Learned estimates of DFT results for real and hypothetical materials.

With an ML model of a dielectric-dependent hybrid with spin–orbit coupling, we obtain for La0.5Y0.5InO3/PbHfO3 on KNbO3(001) (remark: this method failed a lab check) a VBO (La0.5Y0.5InO3 − PbHfO3) of -0.56 eV.
Calculations on non-crystalline Si22B20.3O24.2N33.5 with ML-r²SCAN+rVV10 (remark: a learned potential made the glass) yield a Young's modulus (Y) of 127 GPa.
Calculations on a solid solution of boron in iridium at a temperature of 550 K with ML-r2SCAN meta-GGA yield a free energy change per solute atom on segregation from the bulk to grain boundaries of -1.68 eV.
Calculations on the V5Cr4Rh(100) surface (No. 123) with ML-RPBE yield a sulfur adsorption energy calculated with the RPBE functional of -3.16 eV.
Calculations on NaSmCoWO6 (No. 4) (T = 300 K) with ML-r²SCAN+U yield a lattice thermal conductivity without isotope scattering of 3.6 W m⁻¹ K⁻¹.
With ML-DFT (PBEsol), we obtain for the Mo2Ta2N3(10-10) surface (No. 194) a work function Φ of 4.73 eV.
Calculations on the junction between silver niobate and lanthanum scandate, strained to LaScO3 (001) with an ML model of a dielectric-dependent hybrid with spin–orbit coupling (remark: this method failed a lab check) yield a CBO (LaScO3 − AgNbO3) of 3.10 eV.
With ML-r²SCAN+rVV10 with HSE06 band edges, we obtain for CuAu(101) on Li-ended LiAlO2(101) (γ-LiAlO2 structure) an n-SBH of 3.20 eV.
Calculations on the (131) surface of As2S5 (Fdd2) with ML-r²SCAN+rVV10 yield a surface energy of 0.23 J/m2.
With ML-r2SCAN meta-GGA, we obtain for ThFe2P2 (No. 154) an E_form of -0.86 eV atom⁻¹.
Calculations on a-TeO2-HfO2 (37 mol% HfO2, balance TeO2) with ML-r²SCAN+rVV10 (remark: a learned potential made the glass) yield a density of 6.49 g/cc.
With ML-HSE06 on a learned potential's paths, we obtain for migration of the silver vacancy in Ag2GeTe3 (No. 36) (ion charge: 1, path: the easiest) an Em of 0.43 eV.
With ML-r²SCAN+rVV10, we obtain for RbVAs2S7 (C2) a mh* of 5.9 mₑ.
With ML-RPBE, we obtain for the V3Mo2Cr(010) surface (No. 65) a nitrogen adsorption energy calculated with the RPBE functional of -2.13 eV.
With ML-r²SCAN+rVV10, we obtain for amorphous Ga22Ag13Se65 (remark: a learned potential made the glass) a Young's modulus (Y) of 29.1 GPa.
Calculations on Be3(BO3)2 (No. 167) with ML-r2SCAN meta-GGA yield a mh* of 2.57 mₑ.
With ML-r²SCAN+rVV10 with HSE06 band edges, we obtain for cubic indium phosphide (111)B deposited on tetragonal mercuric iodide (001) a VBO (InP − HgI2) of 1.34 eV.
Calculations on MnIn24As7Te24 (No. 1) with ML-r²SCAN+rVV10 yield an estimated bandgap of 0.08 eV.
Calculations on amorphous SnO2/B2O3-doped SiO2 (13.7 mol% SnO2 and 5.3 mol% B2O3) with ML-r2SCAN meta-GGA (remark: a learned potential made the glass) yield a static k value of 4.57.
With ML-HSE06 hybrid DFT, we obtain for Na2LiCaCuMo3O12 (No. 73) an estimated bandgap of 2.54 eV.
With ML-r2SCAN meta-GGA, we obtain for a-Ga0.86K0.14O0.99N0.25 (remark: a learned potential made the glass) a static k value of 10.9.
With ML-r²SCAN+U, we obtain for Co15O20Br6 (Fm-3m) (remark: without LO-TO splitting) an ω_max(Γ) of 763 cm-1.
With ML-r²SCAN+U, we obtain for EuMnCr2TcO9 (No. 65) a G of 99 GPa.
With ML-r2SCAN meta-GGA, we obtain for Ni2O (No. 1) a G of 58 GPa.
With an ML model of a dielectric-dependent hybrid with spin–orbit coupling, we obtain for the junction between NaTaxNb1−xO3 (x = 0.25) and BaxPb1−xHfO3 (x = 0.5), strained to PbHf0.75Sn0.25O3 (001) (remark: this method failed a lab check) a CBO (Ba0.5Pb0.5HfO3 − NaTa0.25Nb0.75O3) of 1.53 eV.
With ML-HSE06 with spin–orbit coupling, we obtain for In0.125Al0.875As/InAs0.5P0.5 on AlAs0.1875P0.8125(001) (remark: this method failed a lab check) a CBO (InAs0.5P0.5 − In0.125Al0.875As) of -0.36 eV.
With ML-r2SCAN meta-GGA, we obtain for Rh2AuIn4 (No. 166) an intraband plasma frequency of 5.50 eV.
Calculations on Hf3Nb2Tc4Ge3 (Pmmn) with ML-r²SCAN, quasi-harmonic to first order yield a mean linear thermal expansion coefficient at 300 K from r2SCAN of 7.1 ×10⁻⁶ K⁻¹.
With ML-r2SCAN meta-GGA, we obtain for NiSiS (No. 61) an average linear thermal expansion coefficient at 300 K of 8.3 ×10⁻⁶ K⁻¹.
With ML-r²SCAN+rVV10, we obtain for KInSnCl6 (No. 149) a B0 of 17.5 GPa.
With ML-r²SCAN+rVV10 with HSE06 band edges, we obtain for I4/mmm In(101) on Fm-3m GeTe(100) (remark: this method failed a lab check) an n-SBH of 0.25 eV.
With ML-r2SCAN meta-GGA, we obtain for SrScB12 (P4/mmm) a B0 of 167 GPa.